Surrogate-model predictions for materials that may not exist.

Calculations on bilayer CrAsSe3 with ML-r2SCAN+rVV10 (remark: this method failed a lab check) yield an ideal work of separation of 0.31 J m⁻².
Calculations on a two-layer PdBr slab with ML-r2SCAN+rVV10 (remark: this method failed a lab check) yield an ideal work of separation of 0.35 J m⁻².
With ML-r2SCAN with HSE06 band edges, we obtain for a RuB₂ contact to Si(111), with Al segregated at the interface (remark: this method failed a lab check) an Ec − EF at the interface of 0.6 eV.
With ML-r2SCAN with HSE06 band edges, we obtain for a N interstitial in hexagonal magnesium scandium nitride (Mg₃ScN₃) (space group P6₃/mcm) (growth conditions most conducive to defect formation) (remark: further charges may be stable) a midgap formation energy of 2.9 eV.
Calculations on a neutral vacant Y site in orthorhombic intermetallic Y₃MnV₂ (space group Pnma) (Y-rich conditions) with ML-r²SCAN yield an E_form of 2.2 eV.
With ML-r²SCAN, we obtain for rhombohedral intermetallic Co₃AuNb₆ (space group R3̄m) a shear modulus of 69 GPa.
With ML-r²SCAN, we obtain for O in Al at 750 K a segregation free energy at grain boundaries (ΔF_seg) of -0.3 eV.
Calculations on amorphous B59Mg22Al19 oxide with ML-r²SCAN (remark: a learned potential made the glass) yield a dielectric constant κ (static) of 5.7.
With ML-HSE06 on a learned potential's paths, we obtain for O vacancy diffusion in rhombohedral In₆SbO₁₂ (space group R3̄) (ion charge: -2, path: the easiest) a migration energy of 0.9 eV.
Calculations on amorphous germanium-arsenic-antimony-selenium (20 at.% Ge, 6 at.% As, 8 at.% Sb and 66 at.% Se) with an ML model of a learned potential yield a mass density (ρ) of 4.2 g/cc.
Calculations on monoclinic SrAl₂GeO₆ (space group P2₁/c) with ML-r²SCAN yield an effective mass of electrons of 0.4 m_e.
Calculations on a P6̄m2 MoC(101̄1)/Fm3̄m CoSi₂(111) junction with ML-r2SCAN+rVV10 (remark: this method failed a lab check) yield a work of separation W_sep of 3.5 J m⁻².
With ML-r²SCAN, we obtain for a neutral vacant Bi site in orthorhombic rhenium bismuth oxide (Re₂BiO₈) (space group Fdd2) (Bi-rich conditions) an E_form of 1.2 eV.
Calculations on the Ag(001)–TaSi₂(101̄1) (C40 type) interface with ML-r2SCAN+rVV10 (remark: this method failed a lab check) yield a work of separation W_sep of 2.3 J m⁻².
Calculations on tetragonal Cs₂SrGeO₄ (space group I4̄) with ML-r²SCAN yield a hole effective mass of 7 m_e.
Calculations on the (10-1) surface of Gd2Mn2C3 (space group C2/m) with ML-r²SCAN yield a surface energy of 1.5 J m⁻².
Calculations on the Ag(001)–MoO₃(100) (molybdite type) interface with ML-r2SCAN+rVV10 (remark: this method failed a lab check) yield a work of separation W_sep of 0.8 J m⁻².
With ML-r2SCAN+rVV10, we obtain for monoclinic nickel cobalt telluride (NiCoTe₄) (space group P2/m) a plasma energy ħω_p of 4.1 eV.
Calculations on Si0.8125Ge0.1875/In0.125Al0.0625Ga0.8125As on Ge(001) with ML-HSE06 with spin–orbit coupling (remark: this method failed a lab check) yield a ΔEv (Si₀.₈₁₂₅Ge₀.₁₈₇₅ relative to In₀.₁₂₅Al₀.₀₆₂₅Ga₀.₈₁₂₅As) of 0.0 eV.
With ML-r2SCAN+rVV10, we obtain for tetragonal AgInGeTe₄ (space group I4̄) a hole effective mass of 0.5 m_e.
With ML-r2SCAN+rVV10, we obtain for monoclinic BaTe₂S (space group P2₁) a bulk modulus B0 of 29 GPa.
With ML-HSE06, we obtain for the (010) surface of orthorhombic strontium palladium sulfide (SrPdS₃) (space group C222₁) (from the bulk band edges) an E_vac − E_VBM of 5.2 eV.
Calculations on monoclinic Ca₂MgTeO₆ (space group C2/m) with ML-r²SCAN yield an estimated E_gap of 3.9 eV.
Calculations on ML HfS₂ supported on Rh(111) with ML-r2SCAN+rVV10 with HSE06 band edges (remark: this method failed a lab check) yield an Ec − EF at the interface of 0.6 eV.